Estimated by a model fitted to DFT

crystal	functional	remark	work of separation [J/m²]
tetragonal ZrAl₃(001)/tetragonal La₂O₂Te(102)	ML-estimated r²SCAN+rVV10	this method failed a lab check: work of separation	1